Estimates for ideal, clean interfaces

Within ML-r2SCAN+rVV10, rhombohedral strontium cyanamide (011̄2) with a D03 triiron aluminide (110) overlayer (remark: this method failed a lab check: work of separation) is found to have a work of separation of 1.1 J/m². orthorhombic lanthanum chromite (110) with a tetragonal NbPd₃(101) overlayer was studied in ML-r2SCAN+rVV10 (remark: this method failed a lab check: work of separation), where its work of separation equals 2.77 J/m².